Estimated by a model fitted to DFT

Task: estimate the ML-estimated r2SCAN+rVV10 result for Cmcm BaPd(010) on Immm V3B4(112).
Answer: work of separation 1.6 J/m²

Q: What does ML-estimated r2SCAN+rVV10 give for Pm-3m AuZn(110) on F-43m ZnS(100) (remark: this method failed a lab check: work of separation)?
A: The work of separation is 1.08 J/m².

Q: What does ML-estimated r2SCAN+rVV10 give for Fd-3m La2Zr2O7(110) on Fm-3m CaF2(110)?
A: The work of separation is 1.05 J/m².

Task: estimate the ML-estimated r2SCAN+rVV10 result for a film of cubic Nb3Pt(100) on orthorhombic Ru4Si3(001).
Answer: work of separation 4.62 J/m²

Q: What does ML-estimated r2SCAN+rVV10 give for a film of C15 ScNi2(111) on hexagonal Co(0001)?
A: The work of separation is 4.39 J/m².

Task: estimate the ML-estimated r2SCAN+rVV10 result for a film of rhombohedral NdAlO3(10-14) on cubic AlP(110).
Answer: work of separation 1.66 J/m²

Q: What does ML-estimated r2SCAN+rVV10 give for a film of wolframite InNbO4(010) on rhombohedral Ga2O3(01-12)?
A: The work of separation is 2.13 J/m².

Q: What does ML-estimated r2SCAN+rVV10 give for a film of trigonal Ni2In3(10-10) on trigonal BeF2(10-11) (remark: this method failed a lab check: work of separation)?
A: The work of separation is 0.53 J/m².

Task: estimate the ML-estimated r2SCAN+rVV10 result for a film of loellingite FeAs2(101) on hexagonal SrCuAs(10-10).
Answer: work of separation 1.25 J/m²

Task: estimate the ML-estimated r2SCAN+rVV10 result for a film of ilmenite-type CaSnO3(01-12) on cubic CdS(110).
Answer: work of separation 0.71 J/m²

Task: estimate the ML-estimated r2SCAN+rVV10 result for a film of tetragonal BaNb4O6(001) on cubic LuS(100).
Answer: work of separation 1.74 J/m²

Q: What does ML-estimated r2SCAN+rVV10 give for a film of orthorhombic LaInO3(100) on orthorhombic InS(100)?
A: The work of separation is 0.68 J/m².